# Values estimated by a neural network for known or invented materials (not simulated directly)

Formula, Symmetry, Theory, Result
R-3m PdCoO2(01-12)/P-1 HfZrO4(101) [baddeleyite (-101)], -, ML-r²SCAN+rVV10, interface dipole potential step ΔV 0.18 eV
Cs2Li2Bi, #166, ML-rev-vdW-DF2, ρ 3.65 g/cm³
Tm2UTe3, #139, ML-r2SCAN meta-GGA, V/N 29.4 Å^3/atom
MgB10O16, R3m, ML-r2SCAN meta-GGA, "maximum clamped-film piezoelectric constant e_31,f 0.298 C/m²"